Formula, Space group, Functional, Imaginary part of the dielectric constant due to interband transitions at 3 eV
YTe2S, Cmcm, ML-r2SCAN+rVV10, 4.50
Ba3ZrCuSi4, Ama2, ML-r²SCAN, 11.8
La2Hf2Co2PdAu, Amm2, ML-r²SCAN, 14.3
VIr2Si2, I4/mmm, ML-r²SCAN, 15.8
AlSi2Ni6SnAu6, Cm, ML-r²SCAN, 11.9
V3CoAg3F12, P2/m, ML-r²SCAN, 0.373
Ca2Ho2ScPt, Cmcm, ML-r²SCAN, 5.38
PdCuLa2, P-3m1, ML-r²SCAN, 9.6
BaAuAl6, P4/mmm, ML-r²SCAN, 20.6
Sr2NiSi, Amm2, ML-r²SCAN, 7.35
Ba2RhAgFe6, P-3m1, ML-r²SCAN, 10.8
Nb6AlRh, I4/mmm, ML-r²SCAN, 18.1
Hf2Pd4Cu3, C2/m, ML-r²SCAN, 17.2
Sr8Rh2Pd, P-1, ML-r²SCAN, 5.69
Ca2AgGa, Amm2, ML-r²SCAN, 4.51
Hf2AlCu4Ge15, P-3m1, ML-r²SCAN, 19.9
Ti6PdGe, Pm-3, ML-r²SCAN, 11.4
In8Pb2Sn, P4, ML-r²SCAN, 7.06
Zr5Cu6Pd, Immm, ML-r²SCAN, 11.9
Ni3GaSi2, P6/mmm, ML-r²SCAN, 9.8
Ti2RuB2, P4/mbm, ML-r²SCAN, 21.7
SrScNi, Cmcm, ML-r²SCAN, 7.54
Cu2SnGeAs4, I-4, ML-r²SCAN, 10.1
TaO2Te3, P21/m, ML-r2SCAN+rVV10, 5.59